Estimated by a model fitted to DFT

Task: estimate the surrogate HSE06 hybrid DFT result for a pair made of lithium at the beryllium position and magnesium at the beryllium position in α-beryllium oxide.
Answer: complex binding energy (energy cost of separating the pair) for Li_Be⁰ + Mg_Be⁺ → (Li_Be-Mg_Be)⁺ 0.39 eV

Q: What does ML-HSE06 hybrid DFT give for a pair made of a palladium substitutional and a selenium substitutional in diamond-cubic germanium (Fd-3m, cubic)?
A: The complex binding energy (energy cost of separating the pair) for Pd_Ge⁻ + Se_Ge²⁺ → (Pd_Ge-Se_Ge)⁺ is 1.16 eV.

Task: estimate the ML-estimated HSE06 hybrid DFT result for a pair made of molybdenum at the gallium position and a vacancy on the gallium sublattice in monoclinic gallium oxide (remark: shallow levels aren't counted).
Answer: (+/0) defect level above the top of the valence band 1.22 eV

Q: What does ML-estimated HSE06 hybrid DFT give for Se on S's site next to interstitial Co in 2H-MoS2 (P63/mmc) (remark: shallow levels aren't counted)?
A: The (+/0) defect level above the top of the valence band is 1.23 eV.

Q: What does ML-predicted HSE06 hybrid DFT give for an indium divacancy in IGZO (P2/m, monoclinic) (alloy with ordered site occupancy)?
A: The complex binding energy (energy cost of separating the pair) for V_In³⁻ + V_In²⁻ → (V_In-V_In)⁵⁻ is -1.22 eV.

Task: estimate the ML-HSE06 hybrid DFT result for a pair made of arsenic at the gallium position and sodium at the gallium position in zinc-blende gallium phosphide (remark: shallow levels aren't counted).
Answer: (+/0) defect level above the top of the valence band 0.05 eV

Task: estimate the ML-HSE06 hybrid DFT result for a pair made of beryllium at the silicon position and fluorine at the oxygen position in quartz (silica) (P3_221, trigonal) (remark: shallow levels aren't counted).
Answer: (+/0) defect level above the top of the valence band 0.77 eV

Task: estimate the ML-HSE06 hybrid DFT result for a pair made of copper at the germanium position and yttrium at the germanium position in hexagonal germanium dioxide.
Answer: complex binding energy (energy cost of separating the pair) for Cu_Ge⁰ + Y_Ge⁰ → (Cu_Ge-Y_Ge)⁰ 2.02 eV

Q: What does estimated HSE06 hybrid DFT give for a pair made of an iron interstitial defect and a hydrogen interstitial defect in o-hafnium oxide (Pca2_1, orthorhombic)?
A: The complex binding energy (energy cost of separating the pair) for Fe_i²⁻ + H_i⁻ → (Fe_i-H_i)³⁻ is 0.31 eV.

Task: estimate the surrogate HSE06 hybrid DFT result for a pair made of manganese at the silicon position and rhenium at the silicon position in zircon-type hafnium silicate.
Answer: complex binding energy (energy cost of separating the pair) for Mn_Si⁺ + Re_Si³⁺ → (Mn_Si-Re_Si)⁴⁺ -1.01 eV

Q: What does ML-estimated HSE06 hybrid DFT give for interstitial potassium (K_i) diffusion in cuprite cuprous oxide (Pn-3m, cubic) (+1 charge state)?
A: The migration barrier is 0.23 eV.

Task: estimate the surrogate HSE06 hybrid DFT result for a pair made of a phosphorus-on-indium antisite and zirconium at the indium position in cubic indium phosphide (F-43m, cubic).
Answer: complex binding energy (energy cost of separating the pair) for EF = Ev + Eg/2 -0.43 eV

Task: estimate the ML-r2SCAN meta-GGA result for diffusion of silicon-site tungsten via silicon vacancies in 3C-silicon carbide (F-43m, cubic) (+3 charge state).
Answer: migration barrier 5.38 eV

Q: What does surrogate r2SCAN meta-GGA give for As migration by the vacancy mechanism in La2O3 (P-3m1) (hexagonal, on La's site, paired with a vacancy of La, charge -1)?
A: The migration barrier is 1.85 eV.

Task: estimate the ML-estimated r2SCAN meta-GGA result for interstitial platinum (Pt_i) diffusion in zircon-type ZrSiO4 (I4_1/amd, tetragonal) (+1 charge state).
Answer: migration barrier 0.58 eV

Q: What does ML-estimated HSE06 hybrid DFT give for C on Al's site next to Ti on Al's site in wurtzite AlN (P63mc)?
A: The complex binding energy (energy cost of separating the pair) for C_Al³⁻ + Ti_Al⁻ → (C_Al-Ti_Al)⁴⁻ is 1.01 eV.

Task: estimate the estimated r2SCAN meta-GGA result for Cr migration by the interstitial mechanism in Si (Fd-3m) (diamond-cubic, charge 0).
Answer: migration barrier 1.02 eV

Task: estimate the ML-predicted HSE06 hybrid DFT result for a pair made of aluminum at the silicon position and zinc at the silicon position in beta-silicon nitride.
Answer: complex binding energy (energy cost of separating the pair) for p-type limit, EF = Ev 0.4 eV

Task: estimate the estimated HSE06 hybrid DFT result for a pair made of silver at the boron position and carbon at the nitrogen position in zinc-blende boron nitride (remark: shallow levels aren't counted).
Answer: (-/2-) defect level above the top of the valence band 3.04 eV

Q: What does estimated HSE06 hybrid DFT give for a pair made of gallium at the zirconium position and a sodium interstitial defect in monoclinic zirconia?
A: The complex binding energy (energy cost of separating the pair) for neutral pair from neutral constituents is 5.16 eV.

Task: estimate the surrogate HSE06 hybrid DFT result for a pair made of germanium at the tungsten position and a lithium interstitial defect in 2H-tungsten diselenide (remark: shallow levels aren't counted).
Answer: (0/-) defect level above the top of the valence band 0.29 eV

Q: What does ML-estimated HSE06 hybrid DFT give for Be on Al's site next to Ta on Al's site in theta-Al2O3 (C2/m) (remark: shallow levels aren't counted)?
A: The (0/-) defect level above the top of the valence band is 5.53 eV.

Task: estimate the ML-HSE06 hybrid DFT result for a pair made of germanium at the gallium position and silicon at the gallium position in cubic gallium antimonide.
Answer: complex binding energy (energy cost of separating the pair) for EF = Ev + Eg/2 -0.22 eV

Task: estimate the ML-HSE06 hybrid DFT result for a pair made of indium at the tin position and sodium at the tin position in cassiterite (tin dioxide).
Answer: complex binding energy (energy cost of separating the pair) for p-type limit, EF = Ev 0.81 eV

Q: What does ML-predicted r2SCAN meta-GGA give for interstitial tin (Sn_i) diffusion in rhombohedral yttrium oxyfluoride (R-3m, rhombohedral) (+4 charge state)?
A: The migration barrier is 2.44 eV.

Task: estimate the ML-predicted HSE06 hybrid DFT result for a pair made of carbon at the silicon position and scandium at the germanium position in zinc-blende Si0.5Ge0.5 (alloy with ordered site occupancy).
Answer: complex binding energy (energy cost of separating the pair) for C_Si⁰ + Sc_Ge⁻ → (C_Si-Sc_Ge)⁻ 0.67 eV

Task: estimate the ML-HSE06 hybrid DFT result for a pair made of a vacancy on the oxygen sublattice and a nickel interstitial defect in wurtzite zinc oxide.
Answer: complex binding energy (energy cost of separating the pair) for V_O⁰ + Ni_i⁰ → (V_O-Ni_i)⁰ 0.53 eV

Task: estimate the estimated HSE06 hybrid DFT result for a pair made of carbon at the hafnium position and a potassium interstitial defect in ordered Hf0.5Zr0.5O2 (Pc, monoclinic) (alloy with ordered site occupancy).
Answer: complex binding energy (energy cost of separating the pair) for neutral pair from neutral constituents 2.29 eV

Task: estimate the estimated r2SCAN meta-GGA result for diffusion of nickel-site sodium via nickel vacancies in fcc nickel (Fm-3m, cubic).
Answer: migration barrier 1.49 eV

Task: estimate the ML-HSE06 hybrid DFT result for a pair made of hafnium at the titanium position and phosphorus at the titanium position in anatase titanium dioxide (remark: shallow levels aren't counted).
Answer: (+/-) defect level above the top of the valence band 3.62 eV

Task: estimate the ML-HSE06 hybrid DFT result for a pair made of yttrium at the zinc position and interstitial selenium in sphalerite zinc selenide (remark: shallow levels aren't counted).
Answer: (+/0) defect level above the top of the valence band 2.35 eV